## tetragonal Y5Co2Rh (space group No. 140)
ML-r²SCAN results
Young's modulus: 46.5 GPa

## tetragonal CoRuNiSi (space group No. 83)
ML-r²SCAN results
Young's modulus: 246 GPa

## VWCo6 (space group P-6m2)
ML-r²SCAN results
Young's modulus: 341 GPa

## orthorhombic VHfO3 (space group No. 18)
ML-r2SCAN+U results
Young's modulus: 215 GPa

## PbMg2O4 (space group Pbam)
ML-r²SCAN results
Young's modulus: 184 GPa

## orthorhombic K2TlBi2F10 (space group No. 47)
ML-r²SCAN results
Young's modulus: 58 GPa

## NaMgZr3N5 (space group Cm)
ML-r²SCAN results
Young's modulus: 264 GPa

## tetragonal K3Ca2Br2Cl5 (space group No. 139)
ML-r2SCAN+rVV10 results
Young's modulus: 28.7 GPa

## PbV6S8 (space group R3m)
ML-GGA-PBEsol results
Young's modulus: 137 GPa

## monoclinic Sc3Cr2Mg6 (space group No. 12)
ML-r²SCAN results
Young's modulus: 68 GPa

## trigonal K3CaGePdAu11 (space group No. 156)
ML-r²SCAN results
Young's modulus: 53 GPa

## ThO2 (space group P-3m1)
ML-r²SCAN results
Young's modulus: 194 GPa

## hexagonal Y6Al2Ga (space group No. 194)
ML-r²SCAN results
Young's modulus: 81 GPa

## trigonal Ga5Ti5Nb4Sc6 (space group No. 156)
ML-r²SCAN results
Young's modulus: 135 GPa

## hexagonal SmGa2 (space group No. 191)
ML-r²SCAN results
Young's modulus: 152 GPa

## rhombohedral RePtTe (space group No. 166)
ML-r²SCAN results
Young's modulus: 62 GPa